Within ML-r2SCAN+D3, a-As0.24Sb0.13Te0.59Se0.04 (remark: a learned potential made the glass) is found to have a formation energy E_f of 0.07 eV atom⁻¹.

Within ML-r2SCAN, amorphous Sb66La34 oxide (remark: a learned potential made the glass) is found to have a formation energy E_f of -2.35 eV atom⁻¹.

a-Si0.47Ta0.32Mg0.21O1.95 was studied in ML-r2SCAN (remark: a learned potential made the glass), where its formation energy E_f equals -2.93 eV atom⁻¹.

a-La0.51Si0.4Mg0.09O1.655 was studied in ML-r2SCAN (remark: a learned potential made the glass), where its formation energy E_f equals -3.39 eV atom⁻¹.

a-Ge0.11As0.42Se0.29S0.18 was studied in ML-r2SCAN+D3 (remark: a learned potential made the glass), where its formation energy E_f equals -0.05 eV atom⁻¹.

Within ML-r2SCAN, a-MgSiOxNy (Mg:Si = 57:43, O:N = 95:5) (remark: a learned potential made the glass) is found to have a formation energy E_f of -2.82 eV atom⁻¹.

a-Sb0.24Se0.37S0.39 was studied in ML-r2SCAN+D3 (remark: a learned potential made the glass), where its formation energy E_f equals -0.05 eV atom⁻¹.

a-Al0.5Si0.43La0.07O1.72 was studied in ML-r2SCAN (remark: a learned potential made the glass), where its formation energy E_f equals -3.07 eV atom⁻¹.

Within ML-r2SCAN+D3, amorphous Sb18Si9Se73 (remark: a learned potential made the glass) is found to have a formation energy E_f of -0.15 eV atom⁻¹.

Within ML-r2SCAN+D3, a-Ge0.21Te0.19S0.6 (remark: a learned potential made the glass) is found to have a formation energy E_f of -0.15 eV atom⁻¹.

Within ML-r2SCAN, amorphous Ta37Si30Sr25Nb8 oxide (remark: a learned potential made the glass) is found to have a formation energy E_f of -3.06 eV atom⁻¹.

Within ML-r2SCAN+D3, a-Ga0.22Ca0.06Te0.59Se0.13 (remark: a learned potential made the glass) is found to have a formation energy E_f of -0.26 eV atom⁻¹.

a-Si0.62Ti0.22Al0.16O1.92 was studied in ML-r2SCAN (remark: a learned potential made the glass), where its formation energy E_f equals -2.97 eV atom⁻¹.

a-Ge0.33Si0.09Te0.19Se0.39 was studied in ML-r2SCAN+D3 (remark: a learned potential made the glass), where its formation energy E_f equals -0.13 eV atom⁻¹.

Within ML-r2SCAN, a-Mg0.51Sr0.37Ge0.12O1.12 (remark: a learned potential made the glass) is found to have a formation energy E_f of -2.78 eV atom⁻¹.

Within ML-r2SCAN, amorphous Si79Zr21 oxide (remark: a learned potential made the glass) is found to have a formation energy E_f of -3.03 eV atom⁻¹.

Within ML-r2SCAN+D3, a-Ga0.1Ge0.03Se0.87 (remark: a learned potential made the glass) is found to have a formation energy E_f of -0.08 eV atom⁻¹.

amorphous As27Te6Pb9Se58 was studied in ML-r2SCAN+D3 (remark: a learned potential made the glass), where its formation energy E_f equals -0.08 eV atom⁻¹.

a-Al0.42Sr0.35Si0.17Ti0.06O1.44 was studied in ML-r2SCAN (remark: a learned potential made the glass), where its formation energy E_f equals -3.19 eV atom⁻¹.

Within ML-r2SCAN+D3, a-Ge0.19Si0.31Se0.27S0.23 (remark: a learned potential made the glass) is found to have a formation energy E_f of -0.26 eV atom⁻¹.

a-Ta0.66Si0.28Sr0.06O2.27 was studied in ML-r2SCAN (remark: a learned potential made the glass), where its formation energy E_f equals -2.96 eV atom⁻¹.

a-Ge0.37Si0.16Se0.15S0.32 was studied in ML-r2SCAN+D3 (remark: a learned potential made the glass), where its formation energy E_f equals -0.21 eV atom⁻¹.

Within ML-r2SCAN+D3, a-Si0.15As0.17Se0.68 (remark: a learned potential made the glass) is found to have a formation energy E_f of -0.18 eV atom⁻¹.

Within ML-r2SCAN+D3, a-As0.12Sb0.13Se0.75 (remark: a learned potential made the glass) is found to have a formation energy E_f of -0.01 eV atom⁻¹.